# A fitted model's guesses for possibly hypothetical materials (not simulated directly)

ML-PBEsol+U predicts that calcium zirconium hexafluoride [Cmme] has a static dielectric constant of 10.
ML-r2SCAN and HSE06 gives VCu4AsO8 [C2/c] a static dielectric constant of 13.
ML-r2SCAN gives C5H9N2O8Tm [C2221] a static dielectric constant of 5.5.
ML-r2SCAN and r2SCAN+rVV10 predicts that Zn4Cd5S9 (zinc cadmium sulfide) [P-43m] has a static dielectric constant of 9.
ML-r2SCAN+U and HSE06 predicts that CaCoGe2O6 [C2/c] has a static dielectric constant of 9.
ML-r2SCAN predicts that InTiTaO6 (indium titanium tantalum oxide) [P1] has a static dielectric constant of 27.
ML-r2SCAN and r2SCAN+rVV10 predicts that CsYCdS3 (cesium yttrium cadmium sulfide) [Cmcm] has a static dielectric constant of 11.
ML-HSE06 gives La6CaO4(AsO4)4 [P-1] a static dielectric constant of 15.